Estimates from a network trained on simulations for possibly hypothetical materials (not calculations).

[ML-r2SCAN meta-GGA] monoclinic Fe₅As (C2/m), interchange of one As atom and one Fe atom, charge: 0: formation energy of a pair of neighbouring anti-site defects = 1.51 eV
[ML-r2SCAN meta-GGA] tetragonal Ba₃YIn₄ (P4/mmm), interchange of one In atom and one Y atom, charge: 0: formation energy of a pair of neighbouring anti-site defects = 1.02 eV
[ML-r2SCAN meta-GGA] cubic Ti₃VO₄ (Pm3̄m), interchange of one Ti atom and one V atom, charge: 0: formation energy of a pair of neighbouring anti-site defects = 0.18 eV
[ML-r2SCAN meta-GGA] monoclinic Ni₄Ge₃Si (P2₁/m), interchange of one Ge atom and one Si atom, charge: 0: formation energy of a pair of neighbouring anti-site defects = 0.02 eV